Y3Ga5O12 (space group Ia-3d), Mg on Ga's site by an ML model of the study of a defect (r²SCAN, against HSE06's band edges) (remark: further charges may be stable) -> defect's formation energy in mid-gap, under the growth that favours it 0.1 eV
orthorhombic AuH5Si (space group Cmcm, orthorhombic) by ML-r2SCAN meta-GGA -> mean electron effective mass 0.4 electron masses
triclinic Cr4OsRuS10 (space group P1, triclinic) by ML-r2SCAN meta-GGA -> bulk modulus 92 GPa
S0.54Se0.2Sb0.19Ge0.07 glass by ML-r2SCAN meta-GGA (remark: a learned potential made the glass) -> static dielectric constant 12
tetragonal Al4BaO10Zn3 (space group I4/mcm, tetragonal) by ML-HSE06 hybrid DFT -> estimated band gap 4.7 eV
orthorhombic Fr2Ni3Se4 (space group Fmmm, orthorhombic) by ML-r²SCAN+rVV10 -> formation energy -0.8 eV per atom
β-In0.5Ga1.5O3/β-Al1.5In0.25Ga0.25O3 on β-Al0.75In0.5Ga0.75O3(−201) by an ML model of a dielectric-dependent hybrid with spin–orbit coupling (remark: this method failed a lab check) -> hole barrier from the first layer into the second 0.5 eV
V3Sn/Ge(110) metal-semiconductor junction by ML-r2SCAN meta-GGA -> interface energy 0.6 J/m²
CuPd(110) on ZrO2-ended BaZrO3(001) (cubic perovskite structure) by ML-r²SCAN+rVV10 (remark: this method failed a lab check) -> work of separation 1.3 J/m²
tetragonal ordered Ti2.5Zr0.5In (space group I4/mcm, tetragonal), (1 0 0) slab by ML-r2SCAN meta-GGA -> work function 3.9 eV
cubic InNb7 (space group Im-3m, cubic), (2 1 1) slab by ML-r2SCAN meta-GGA -> surface energy 2.3 J/m²
Sr2SiB2O7 (space group P-1) by ML-HSE06 hybrid DFT -> estimated band gap 7.1 eV
Ni3Zr on amorphous HfO2 by ML-r2SCAN meta-GGA (remark: a learned potential made the glass) -> unrelaxed work of separation 2.8 J/m²
monoclinic As4Cu3Y2 (space group P21/m, monoclinic) by ML-r²SCAN+rVV10 -> formation energy -0.8 eV per atom
GaAs1−xSbx (x = 0.625)/AlAs1−xSbx (x = 0.625) (substrate: GaAs(110)) by ML-HSE06 with spin–orbit coupling (remark: this method failed a lab check) -> electron barrier from the first layer into the second -0.2 eV
monolayer phosphorene on Nb(110) by ML-r²SCAN+rVV10 with HSE06 band edges (remark: this method failed a lab check) -> electron barrier 0.6 eV